Machine-learning estimates, not calculations

formula	theory	remark	work of separation W_sep [J/m2]
film of Pd2Ge (11-21) on pentatantalum trisilicide (101)	ML-estimated r2SCAN+rVV10	-	3.7
film of tantalum dioxide (100) on gallium phosphate (10-10)	ML-estimated r2SCAN+rVV10	this method failed a lab check: work of separation	1.4
film of discandium carbide (01-11) on tungsten disilicide (110)	ML-estimated r2SCAN+rVV10	-	3
ruthenium (0001) on FeSi-type cobalt monosilicide (001)	ML-estimated r2SCAN+rVV10	this method has passed no lab check, and failed one on pairs that react	4.4